Within ML-r2SCAN, tetragonal C4 Hf1 Mo2 N2 Ti8 [I4mm, no. 107] is found to have an estimated energy gap of 0.00 eV.
Within ML-r2SCAN, TlAgRuF6 [C2] is found to have an estimated energy gap of 0.64 eV.
Within ML-r2SCAN, ScMoCu2As3 [P21/m] is found to have an estimated energy gap of 0.00 eV.
Within ML-r2SCAN, orthorhombic Au1 Mo2 Ni5 Pd12 W2 [Amm2, no. 38] is found to have an estimated energy gap of 0.00 eV.
Within ML-r2SCAN+rVV10, RbNaPbCl6 [P312] is found to have an estimated energy gap of 2.20 eV.
monoclinic Ca1 Cr4 Cu2 F28 Ga4 [C2, no. 5] was studied in ML-r2SCAN+U, where its estimated energy gap equals 0.40 eV.
trigonal Ge3 Si1 V4 Zr4 [P$\bar{3}$m1, no. 164] was studied in ML-r2SCAN, where its estimated energy gap equals 0.00 eV.
Within ML-r2SCAN, LuNi [Pm-3m] is found to have an estimated energy gap of 0.00 eV.
Within ML-r2SCAN+rVV10, monoclinic Ge1 Hf1 K1 Na1 O5 [P2$_1$, no. 4] is found to have an estimated energy gap of 4.21 eV.
Within ML-r2SCAN, monoclinic Ba6 Ca10 Mn18 Pt3 [P2$_1$/c, no. 14] is found to have an estimated energy gap of 0.00 eV.
Within ML-r2SCAN, La3Ni8Zn3 [Immm] is found to have an estimated energy gap of 0.00 eV.
Within ML-r2SCANh, rhombohedral La2 O6 Sn1 Sr1 [R3, no. 146] is found to have an estimated energy gap of 5.07 eV.